Surrogate-model predictions

Task: estimate the estimated HSE06 result for a nearest-neighbor pair of Mg substituting for Hf and Lu replacing a Hf atom in monoclinic HfO2 (P21/c) (remark: shallow levels aren't counted).
Answer: +1/0 thermodynamic level below the CBM 5.18 eV